Surrogate-model predictions

| compound | system | method | binding energy (positive if they attract) (between neutral defects) [eV] |
|---|---|---|---|
| cubic ZnS | single Ba atom replacing Zn directly beside the Cl interstitial | estimated HSE06 | 0.39 |